Machine-learning estimates, not calculations

Crystal	Method	Remark	Result
Ru(0001) bonded to HfSiO₄(101)	ML-estimated r2SCAN+rVV10	this method failed a lab check: a work of adhesion's change between two substrates	work of separation (WoS) 1.38 J/m^2
P42/mnm CrO2(101) on P63/mmc WS2(0001)	ML-estimated r2SCAN+rVV10	this method failed a lab check: work of separation	work of interfacial separation 0.47 J/m^2
Pm3̄m YB₆(110)/Cmcm NiB(111) junction	ML-estimated r2SCAN+rVV10	-	work of interfacial separation 2.61 J/m^2
Fm3̄m Cu(111)/P4̄m2 InGaP₂(100) [zincblende (110)] junction	ML-estimated r2SCAN+rVV10	this method failed a lab check: work of separation	work of interfacial separation 1.75 J/m^2